Machine-learning estimates, not calculations

When Cd(0001)/4H-structured SiC(11−20) is calculated with estimated r2SCAN+rVV10 (remark: this method failed its lab check), the W_sep is 1.41 J/m2.

When P4/mcc NbTe4(111) on P-31m SrSb2O6(11-20) is calculated with estimated r2SCAN+rVV10 (remark: this method failed a lab check: work of separation), the W_sep is 0.89 J/m2.

When R-3c AlF3(10-11) on P3121 Se(10-10) is calculated with estimated r2SCAN+rVV10, the W_sep is 0.19 J/m2.

When Fm-3m Co2FeAl(110) on I-42d AgInS2(110) is calculated with estimated r2SCAN+rVV10 (remark: this method failed a lab check: work of separation), the W_sep is 2.04 J/m2.

When the Zr(10-10)/monoclinic BiVO4(110) interface is calculated with estimated r2SCAN+rVV10 (remark: this method failed a lab check: work of separation), the W_sep is 3.39 J/m2.

When the Ba2Nb5O9(001)/VFeSb(110) interface is calculated with estimated r2SCAN+rVV10 (remark: this method failed a lab check: work of separation), the W_sep is 1.41 J/m2.

When the InGaP2(100) [zincblende (110)]/NdScO3(001) interface is calculated with estimated r2SCAN+rVV10, the W_sep is 1.44 J/m2.

We ran estimated r2SCAN+rVV10 on the TiB2(10-11)/BaF2(111) interface (remark: this method failed a lab check: work of separation) and found that its W_sep is 0.85 J/m2.

When P6/mmm TiB2(10-11) on Fm-3m BaO(100) is calculated with estimated r2SCAN+rVV10 (remark: this method failed a lab check: work of separation), the W_sep is 1.15 J/m2.

We ran estimated r2SCAN+rVV10 on the SrNbO3(100)/Nb3Se4(10-10) interface and found that its W_sep is 1.31 J/m2.

When the Fe3Si(100)/NiS(10-11) interface is calculated with estimated r2SCAN+rVV10, the W_sep is 3.45 J/m2.

We ran estimated r2SCAN+rVV10 on the Fe(100)/Cr3C2(001) interface and found that its W_sep is 5.61 J/m2.

When the YAg(100)/ZnTe(110) interface is calculated with estimated r2SCAN+rVV10 (remark: this method failed a lab check: work of separation), the W_sep is 1.92 J/m2.

When P-3m1 PdTe2(0001) on P63/mcm Zr5Al3C(0001) is calculated with estimated r2SCAN+rVV10, the W_sep is 2.51 J/m2.

When P6/mmm YCo5(11-21) on Im-3m Cs(110) is calculated with estimated r2SCAN+rVV10, the W_sep is 1 J/m2.

We ran estimated r2SCAN+rVV10 on the V3Sn(100)/C-type Pr2O3(100) interface (remark: this method failed a lab check: work of separation) and found that its W_sep is 2.04 J/m2.

When Ba(110)/Mo-terminated MoB2(0001) is calculated with estimated r2SCAN+rVV10 (remark: this method has passed no lab check, and failed one on pairs that react), the W_sep is 1.99 J/m2.

When P6/mmm LaCu2(0001) on P63/mmc AuSn(10-10) is calculated with estimated r2SCAN+rVV10, the W_sep is 2 J/m2.

When the MgSe2(110)/cubic C(110) interface is calculated with estimated r2SCAN+rVV10, the W_sep is 1.88 J/m2.

We ran estimated r2SCAN+rVV10 on Pm-3m ErMg(110) on Fddd BaAu2P4(001) (remark: this method failed a lab check: work of separation) and found that its W_sep is 2.62 J/m2.

We ran estimated r2SCAN+rVV10 on Pnma PtGe(011) on R3m InSe(0001) (remark: this method failed a lab check: work of separation) and found that its W_sep is 0.34 J/m2.

We ran estimated r2SCAN+rVV10 on the Pa(110)/AlSb(111)A interface (remark: this method failed a lab check: work of separation) and found that its W_sep is 2.24 J/m2.

When Ta(110)/Nb2C(01−11) is calculated with estimated r2SCAN+rVV10 (remark: this method has passed no lab check, and failed one on pairs that react), the W_sep is 4.43 J/m2.

We ran estimated r2SCAN+rVV10 on the HfGeO4(112)/MnTe(10-10) interface and found that its W_sep is 0.5 J/m2.

We ran estimated r2SCAN+rVV10 on Cmce Ga(001) on I-42d CuGaS2(110) (remark: this method failed a lab check: work of separation) and found that its W_sep is 0.64 J/m2.

We ran estimated r2SCAN+rVV10 on the rhombohedral BaTiO3(11-20)/Cu2ZnGeSe4(101) interface and found that its W_sep is 0.75 J/m2.

We ran estimated r2SCAN+rVV10 on the ScAl3C3(0001)/CeO2(111) interface and found that its W_sep is 1.98 J/m2.

When the Ca2V2O7(001)/WSe2(0001) interface is calculated with estimated r2SCAN+rVV10, the W_sep is 0.33 J/m2.

When Re(0001)/Sr-terminated SrZrO3(010) is calculated with estimated r2SCAN+rVV10 (remark: this method failed a lab check: a work of adhesion's change between two substrates), the W_sep is 0.99 J/m2.

When the YPd3(110)/InP(110) interface is calculated with estimated r2SCAN+rVV10 (remark: this method failed a lab check: work of separation), the W_sep is 2.47 J/m2.

We ran estimated r2SCAN+rVV10 on the Cr2AlC(0001)/YPt3(100) interface and found that its W_sep is 5.37 J/m2.

When Pm-3m TbMg(100) on F-43m AlP(110) is calculated with estimated r2SCAN+rVV10 (remark: this method failed a lab check: work of separation), the W_sep is 2.3 J/m2.